Neural-network predictions for real and hypothetical materials (not first-principles results)

ML-r²SCAN run on monoclinic Zr₅Ir₃Au₇ (Cm, monoclinic) finished: G = 57 GPa
ML-r2SCAN+rVV10 run on bilayer TiNF (remark: this method failed a lab check) finished: work of separation W_sep = 0.316 J m⁻²
ML-r2SCAN+rVV10 on a learned potential's paths run on monoclinic silicon ditelluride (P2₁/c, monoclinic), Te hopping between interstitial positions, path: the easiest finished: diffusion barrier = 0.37 eV
ML-r2SCAN+rVV10 run on orthorhombic LiAlP₄O₁₂ (Pbcn, orthorhombic), (100) surface plane finished: surface formation energy = 0.71 J m⁻²
ML-r²SCAN run on Nb₃Rh/Si(100) interface finished: γ_int = -0.05 J m⁻²
ML-r2SCAN with HSE06 band edges run on NbCr₂/AlN(101̄0) interface (remark: this method failed a lab check) finished: n-type Schottky barrier = 2.50 eV
ML-r²SCAN run on HfGe/GaN(0001̄) interface finished: γ_int = 0.53 J m⁻²
ML-HSE06 with spin-orbit coupling where it matters, over all directions run on cubic Y₃ScO₆ (Ia3̄, cubic), carriers: electrons finished: effective mass of electrons = 0.71 m₀
ML-r2SCAN with HSE06's shift run on amorphous Sb7S71Se22 (remark: a learned potential made the glass; this method failed a lab check) finished: predicted optical band gap (Tauc) = 1.91 eV
ML-r²SCAN run on Ca₂In/4H-SiC(0001̄) interface finished: γ_int = 1.41 J m⁻²
ML-r²SCAN run on monoclinic K₂CdSnTeSeS₂ (Cm, monoclinic), (111) surface plane finished: surface formation energy = 0.29 J m⁻²
ML-r²SCAN run on 58.1ZrO₂-16.3Ta₂O₅-15.1TiO₂-10.5GeO₂ glass (mol%) (remark: a learned potential made the glass) finished: static dielectric constant = 20.5
ML-r²SCAN run on cubic Sr₂AlTl₃V₄O₁₅ (Fm3̄m, cubic), neutral O vacancy (Vac_O), O-rich finished: formation energy = 4.41 eV
ML-HSE06 run on Li3Mg12Ga2CoF36 (C2/m) finished: predicted band gap = 4.55 eV
ML-r2SCAN+rVV10 run on amorphous Te48Ge28Si24 oxide (remark: a learned potential made the glass) finished: ΔE_form = -1.69 eV atom⁻¹
ML-r2SCAN+rVV10 run on hexagonal PaSc₂ (P6/mmm, hexagonal), (101̄2) surface plane finished: surface formation energy = 1.66 J m⁻²
ML-HSE06 run on C4H8P2O2Te (R3m) finished: predicted band gap = 3.91 eV
ML-r2SCAN+rVV10, averaged at 300 K run on Ba4TiSb2PbO4 (P42/nmc) finished: ⟨m_h*⟩ = 0.37 m₀
an ML model of a dielectric-dependent hybrid + SOC run on β-Ga₁.₂₅Al₀.₇₅O₃–β-Al₀.₇₅In₀.₅Ga₀.₇₅O₃ heterointerface, coherently strained to (2̄01)-oriented β-Al₀.₂₅Ga₁.₇₅O₃ (remark: this method failed a lab check) finished: CBO (second layer − the first layer) = -0.43 eV
ML-r²SCAN run on hexagonal Zn₄InScO₇ (P6₃/mmc, hexagonal), Sc/Zn site exchange, charge: 0 finished: antisite pair formation energy (nearby sites) = 0.20 eV
ML-r²SCAN run on orthorhombic NiZnRhO₄ (Imma, orthorhombic), (011) surface plane finished: surface formation energy = 1.52 J m⁻²
ML-r2SCAN+rVV10 run on BiIrTe (P3m1) finished: plasma frequency = 3.79 eV
ML-HSE06 run on ZnWC2 (P3m1) finished: predicted band gap = 0.05 eV
ML-r²SCAN run on tetragonal Ti₂RuIr (P4/mmm, tetragonal) finished: formation enthalpy = -0.86 eV atom⁻¹
ML-HSE06 run on orthorhombic strontium selenite (Pnma, orthorhombic), (011) surface plane, from the bulk band edges finished: IP = 6.62 eV
ML-r2SCAN on a learned potential's paths run on NaCaLa3O6 (R-3c), O migration by the vacancy mechanism, charge: -2, path: the easiest finished: diffusion barrier = 0.60 eV
ML-r²SCAN run on monoclinic Cs₂PbHf₂O₆ (C2, monoclinic) finished: formation enthalpy = -2.71 eV atom⁻¹
ML-PBEsol run on orthorhombic Hf₂CuSi₄ (Cmcm, orthorhombic) finished: incompressibility = 146 GPa
ML-r²SCAN run on crystalline Zr3MoC4 on amorphous HfSiO4 (remark: a learned potential made the glass; this method failed a lab check) finished: effective metal work function = 4.35 eV
ML-r2SCAN+rVV10 with HSE06 band edges run on ZnSiAs₂(110) [I4̄2d] with an Al₂Ge₂O₇(111̄) [C2/c] overlayer finished: VBO (film − the substrate) = -3.77 eV
ML-r²SCAN run on orthorhombic VSc₂IrO₈ (Cmmm, orthorhombic) finished: G = 89 GPa
ML-r2SCAN+rVV10 run on amorphous Si74Ge17Sr9 oxide (remark: a learned potential made the glass) finished: Young's modulus = 61 GPa